| Compound | Method | Remark | W_sep (unrelaxed) [J m⁻²] |
|---|---|---|---|
| crystalline Tc/ZrO2 | ML-r2SCAN meta-GGA | a learned potential made the glass | 2.41 |